Within ML-r2SCAN+rVV10 with HSE06 band edges, the single-layer PtTe2/Ru(10-10) interface (remark: this method failed a lab check) is found to have an electron barrier of 1.10 eV.

Sb3O4Cl [P2/c] (T = 300 K) was studied in ML-r2SCAN, where its isotopically pure lattice thermal conductivity equals 1.20 W/(m K).

Within ML-HSE06, Pr3GeN3Se2 [P-1] (remark: 4f levels left out) is found to have an estimated band gap of 2.55 eV.

a-SiO2-Lu2O3 (molar ratio 85.7:14.3) was studied in ML-r2SCAN (remark: a learned potential made the glass), where its static dielectric constant equals 6.04.

Within ML-r2SCAN+rVV10, Li2CaF4 [I422] is found to have a formation energy of -3.58 eV/atom.

the Ir impurity in Pt at T = 750 K was studied in ML-r2SCAN, where its free energy of segregation to grain boundaries equals 0.05 eV.

Ge(100) with an Y2In overlayer was studied in ML-r2SCAN with HSE06 band edges (remark: this method failed a lab check), where its electron barrier equals 0.25 eV.

GaAs(110) with a Ga2AsP(112) [zincblende (110)] overlayer was studied in ML-r2SCAN+rVV10 with HSE06 band edges, where its valence offset (film less substrate) equals -0.16 eV.

Within ML-r2SCAN, amorphous Si89Ti11 oxide (remark: a learned potential made the glass) is found to have a formation energy of -2.94 eV/atom.

Within ML-r2SCAN, AgCu2IrF8 [P-1] is found to have a formation energy of -1.57 eV/atom.

LaAl3W5Au [Cmcm] was studied in ML-r2SCAN, where its bulk modulus equals 161 GPa.

Within ML-r2SCAN, LaY2Au3 [P21/m] is found to have a plasma frequency of 2.88 eV.